Estimates, from a fitted model

Columns: ML-estimated melting point [kelvins]; ML-estimated atomic volume [Å³]; ML-estimated bulk modulus [GPa]
Li2WS4 (R-3, No. 148) | 820, 23, 14
K2Pr3Br2Cl9 | 910, 28, 28
YTi2 | 1600, 22, 72
SrBrI | 940, 35, 25
HoHS | 1900, 15.1, 100
Y0.998Nd0.002 | 1800, 33, 41
TeBr4 | 450, 35, 10
SrAs2F12 | 440, 14.5, 19
Bi2Rh3STe | 1200, 21, 90
FSi | 620, 16.7, 22
Tl3In2Cl9 (P-3m1, No. 164) | 650, 29, 18
FeI4Rb | 670, 41, 11
Rb3GdCl6 | 1000, 34, 17
Pb2PdF6 | 1000, 15.6, 60
NaSiNO | 1600, 11.8, 100
SrMgZnN2 | 1500, 14.4, 100
Rb3LaZnBr8 | 850, 35, 15
Mn3Co5 | 1600, 12.0, 150
Ce2Ge5Pd3 | 1400, 19.0, 110
RbSeSnN | 1000, 26, 36
LiSbF4 | 600, 14.1, 24
K11Pr3PdCl24 | 810, 30, 17
Nb4Fe9W3O28 | 1600, 11.2, 150
Be8Au5 | 1400, 11.8, 150